Estimated by a model fitted to DFT

crystal  method  remark  work of separation per unit area [J/m2]
RbDyO2(10-11) [R-3m] with a Nb(110) [Im-3m] overlayer  surrogate r2SCAN+rVV10  this method failed a lab check: work of separation  1.3
Pm-3m ScRh3(100) on Pnma CoB(210)  surrogate r2SCAN+rVV10  -  4.6
Lu(0001) [P63/mmc] with a NiSi2(110) [Fm-3m] overlayer  surrogate r2SCAN+rVV10  -  3.5
Ni2In3(01-11) [P-3m1] with a Cu(111) [Fm-3m] overlayer  surrogate r2SCAN+rVV10  -  2.4